Machine-learning estimates, not calculations

Compound & Space group & System & Method & Remark & Result \\
\hline
c-indium oxide & - & F–N defect pair (F(O)–N(i)) & ML-estimated HSE06 & - & binding energy (positive if they attract) (Fermi level at mid-gap) -0.34 eV \\
3C-SiC & F-43m & Cl on C's site next to Li on C's site & ML-predicted HSE06 & - & binding energy (positive if they attract) (between neutral defects) 2.67 eV \\
tetragonal rutile tin dioxide & - & Ge–Te defect pair (Ge(Sn)–Te(O)) & ML-estimated HSE06 & shallow levels aren't counted & transition level above valence band (+2/0) 1.33 eV \\
wurtzite GaN & P63mc & Se on N's site next to Zn on Ga's site & ML-HSE06 & - & binding energy (positive if they attract) (Se_N(+1) + Zn_Ga(0) → Se_N–Zn_Ga(+1)) 0.5 eV \\
2H-aluminum nitride & - & Sn–Fe defect pair (Sn(Al)–Fe(i)) & ML-predicted HSE06 & shallow levels aren't counted & transition level above valence band (+2/+1) 2.59 eV \\
C & Fd-3m & Pd on C's site next to S on C's site & ML-predicted HSE06 & - & binding energy (positive if they attract) (Pd_C(0) + S_C(+1) → Pd_C–S_C(+1)) 3.14 eV \\
gallium phosphide & F-43m, No. 216 & diffusion of the As(P)-V(P) complex, zinc-blende, q=+1 & ML-predicted r2SCAN & - & migration barrier 2.78 eV \\
2H-WSe2 & P63/mmc & F on Se's site next to N on Se's site & ML-predicted HSE06 & - & binding energy (positive if they attract) (F_Se(+1) + N_Se(-1) → F_Se–N_Se(0)) 0.81 eV \\
low quartz (silica) & - & Sn–Be defect pair (Sn(Si)–Be(i)) & ML-estimated HSE06 & shallow levels aren't counted & transition level above valence band (-1/-2) 7.69 eV \\
LiTaO3 & R3c & Sb migration by the interstitial mechanism, rhombohedral, charge -1 & ML-predicted r2SCAN & - & migration barrier 0.76 eV \\
titanium dioxide & I4_1/amd, No. 141 & diffusion of the I(O)-V(O) complex, anatase, q=+3 & ML-estimated HSE06 & - & migration barrier 2.24 eV \\
m-hafnium oxide & - & Li–N defect pair (Li(Hf)–N(i)) & surrogate HSE06 & shallow levels aren't counted & transition level above valence band (-1/-2) 3 eV \\